Estimates from a network trained on simulations for real and hypothetical materials

Ca$_{2}$SbGaO$_{6}$ (C2/c) by ML-r²SCAN shifted to the HSE06 gap → photon energy at which the direct absorption coefficient reaches 10 μm⁻¹ 5.29 eV
Mn$_{3}$FeNi$_{6}$ (C2/m) by ML-r²SCAN → universal anisotropy index A^U 1.58